Approximate values: calculated results with some random noise added.

For reference, the approximate r2SCAN meta-GGA metastable transition level above valence band (+8/+7) for a complex of C on the O site and C on the O site in ferroelectric orthorhombic HfO2 (remark: the host may rearrange around C_O–C_O(+8); C_O–C_O(+8) may not be converged; a level of C_O–C_O may be missing) is 0.9 eV.
The approximate HSE06 hybrid DFT prediction for the metastable transition level above valence band (0/-1) of a complex of the H interstitial and a Zn-site vacancy in monoclinic InGaZnO4 (P2/m, ordered alloy) is 0.60 eV.
Approximate r2SCAN meta-GGA predicts the metastable transition level above valence band (-1/-2) for a complex of Y on the Hf site and N on the O site in monoclinic HfO2 to be about 1.43 eV.
In the case of a complex of Y on the Al site and Li on the Al site in AlN, the metastable transition level above valence band (0/-1) from approximate HSE06 hybrid DFT is about 1.6 eV.
As for a complex of Sr on the Hf site and C on the O site in monoclinic ordered Hf0.5Zr0.5O2 (Pc, ordered alloy) (remark: the host may rearrange around C_O–Sr_Hf(+2)), the metastable transition level above valence band (+2/+1) with approximate r2SCAN meta-GGA comes out at 2.2 eV.
Approximate HSE06 hybrid DFT puts the metastable transition level above valence band (0/-1) for a complex of an O-site vacancy and F on the O site in sinoite (Si2N2O) at 2.65 eV.
In approximate r2SCAN meta-GGA, the metastable transition level above valence band (+2/+1) associated with a complex of C on the As site and C on the As site in CuAu-I ordered In0.5Ga0.5As (ordered alloy) is 0.5 eV.
Property: metastable transition level above valence band (+3/+2); system: an oxygen divacancy in bixbyite In2O3 (Ia-3); approximate HSE06 hybrid DFT value: 1.30 eV.
Question: For a complex of interstitial N and Hf on the Al site in AlN, what is the metastable transition level above valence band (0/-1) in approximate HSE06 hybrid DFT? Answer: about 5.3 eV.
Property: metastable transition level above valence band (+1/0); system: a complex of an O-site vacancy and Si on the Hf site in monoclinic HfO2; approximate r2SCAN meta-GGA value: about 3.12 eV.
The approximate r2SCAN meta-GGA result for the metastable transition level above valence band (-2/-3) of Sc on Hf's site next to Sr on Hf's site in HfZrO4 (Pc, an ordered alloy) is 0.74 eV.
For the metastable transition level above valence band (+2/+1) of a S-site vacancy in cubic ZnS, approximate HSE06 hybrid DFT yields 1.96 eV.
Question: For a complex of P on the Si site and Hf on the Si site in low quartz (SiO2), what is the metastable transition level above valence band (+1/0) in approximate r2SCAN meta-GGA? Answer: 5.66 eV.
Next is P on Si's site next to Ti on Si's site in β-Si3N4 (P63/m), where approximate HSE06 hybrid DFT puts the metastable transition level above valence band (-1/-2) at about 3.57 eV.
Method: approximate HSE06 hybrid DFT; property: metastable transition level above valence band (0/-1); structure: a complex of the H interstitial and an O-site vacancy in zircon-type ZrSiO4; value: about 5.37 eV.
